Surrogate-model predictions

crystal  functional  remark  W_sep [J/m^2]
Fm-3m Co2MnSi(111) on Cmcm YGe(111)  ML-predicted r²SCAN+rVV10  -  3.22
Pm-3m ZrRu(110) on P6/mmm NbAu2(10-10)  ML-predicted r²SCAN+rVV10  -  4.97
cubic ZnS(110) covered by cubic MgSe(100)  ML-predicted r²SCAN+rVV10  -  0.29
Au(111) on MoO2(−101) (tugarinovite structure)  ML-predicted r²SCAN+rVV10  this method has passed no lab check, and failed one on pairs that react  0.58